compound, functional, remark, n-type Schottky barrier height [eV]
Pnma PtGe(001) on Pm-3m BaSnO3(100), ML-r2SCAN+rVV10 with HSE06 band edges, this method failed a lab check, -0.3
6H SiC (0001)B contacted by hexagonal Ti3SiC2 (0001), ML-r2SCAN+rVV10 with HSE06 band edges, this method failed a lab check, 0.5
cubic CaCl2 (111) contacted by hexagonal TaB2 (10-11), ML-r2SCAN+rVV10 with HSE06 band edges, this method failed a lab check, 2.6
cubic BeTe (110) contacted by cubic ErAs (100), ML-r2SCAN+rVV10 with HSE06 band edges, this method failed a lab check; 4f levels left out, 1.4
tetragonal ZnSnAs2 (101) contacted by trigonal Ta2C (10-10), ML-r2SCAN+rVV10 with HSE06 band edges, this method failed a lab check, 0.3
tetragonal InGaP2 (112) [zincblende (110)] contacted by tetragonal V5Si3 (100), ML-r2SCAN+rVV10 with HSE06 band edges, this method failed a lab check, 1.0
monoclinic BiScO3 (010) contacted by cubic Nb (100), ML-r2SCAN+rVV10 with HSE06 band edges, this method failed a lab check, 0.7
monoclinic LaNbO4 (22-1) contacted by tetragonal Pt2Si (101), ML-r2SCAN+rVV10 with HSE06 band edges, this method failed a lab check, 1.8